compound & symmetry & system & functional & remark & result \\
\hline
Co2Sn2Ge & P-3m1 & Sn/Ge site exchange, charge: 0 & ML-r²SCAN & - & energy to exchange two nearby atoms 0.23 eV \\
a-Nb69N13O6H12 (at.%, 2.303 g/cc) & - & - & ML-r²SCAN & a learned potential made the glass & static dielectric constant 17.3 \\
Zr4NbN5 & I4/m & Va_N×, N-rich & ML-r²SCAN & - & formation energy 2.74 eV \\
C2H8AgFN2O4 & P21/c & - & ML-r²SCAN+rVV10 & - & predicted band gap 3.54 eV \\
a-HfO2 covered by Ti3Fe & - & - & ML-r²SCAN & a learned potential made the glass; this method failed a lab check & effective work function 3.54 eV \\
CaPd6As4 & P-6m2 & neutral Ca vacancy, Ca-rich & ML-r²SCAN & - & formation energy 3.07 eV \\
Fm-3m RbCl(100) on Fm-3m MnO(100) & - & - & ML-r²SCAN+rVV10 with HSE06 band edges & - & valence offset (film less substrate) -2.97 eV \\
CaLa2O4 & Pbcm & Va_Ca migration, ion charge: 2, path: the easiest & ML-HSE06 on a learned potential's paths & - & migration barrier 0.94 eV \\